Estimated by a model fitted to DFT

ML-estimated HSE06 run on monoclinic HfO2 (#14), P_O–Sn_Hf center (remark: shallow levels aren't counted) finished: transition level below conduction band (+7/+5) = 4.78 eV